Estimates for ideal, clean interfaces

P63/mmc Tm(10-10) on P4/nmm LaSF(101)
functional: estimated r2SCAN+rVV10
remark: this method failed a lab check: work of separation
work of separation: 2.17 J/m^2

GaAs (110) (F-43m) grown on BaTe<sub>2</sub> (112) (I4/mcm)
functional: estimated r2SCAN+rVV10
work of separation: 0.62 J/m^2

Al (111) (Fm-3m) grown on ZnWO<sub>4</sub> (010) (P2/c)
functional: estimated r2SCAN+rVV10
remark: this method failed a lab check: work of separation
work of separation: 0.92 J/m^2

Fm-3m Ir(111) on Pm-3m RuAl(100)
functional: estimated r2SCAN+rVV10
work of separation: 5.34 J/m^2

WP<sub>2</sub> (010) (Cmc2<sub>1</sub>) grown on Nb (100) (Im-3m)
functional: estimated r2SCAN+rVV10
work of separation: 4.78 J/m^2

MgAu (111) (Pm-3m) grown on AuZn (100) (Pm-3m)
functional: estimated r2SCAN+rVV10
work of separation: 2.18 J/m^2

Ta<sub>2</sub>Ni (110) (I4/mcm) grown on ZrC (100) (Fm-3m)
functional: estimated r2SCAN+rVV10
work of separation: 3.59 J/m^2

Nb<sub>3</sub>S<sub>4</sub> (10-10) (P6<sub>3</sub>/m) grown on La (0001) (P6<sub>3</sub>/mmc)
functional: estimated r2SCAN+rVV10
work of separation: 2.22 J/m^2

Ba<sub>2</sub>BiSbO<sub>6</sub> (10-11) (R-3) grown on Ge<sub>2</sub>ON<sub>2</sub> (100) (Cmc2<sub>1</sub>)
functional: estimated r2SCAN+rVV10
work of separation: 1.17 J/m^2

HfC (100) (Fm-3m) grown on HfRu (110) (Pm-3m)
functional: estimated r2SCAN+rVV10
work of separation: 3.06 J/m^2

Hf(0001) on YTaO4(010) (M′-fergusonite structure)
functional: estimated r2SCAN+rVV10
remark: this method failed a lab check: a work of adhesion's change between two substrates
work of separation: 1.75 J/m^2

TaNi<sub>2</sub> (110) (I4/mmm) grown on FeNi<sub>3</sub> (111) (Pm-3m)
functional: estimated r2SCAN+rVV10
work of separation: 5.27 J/m^2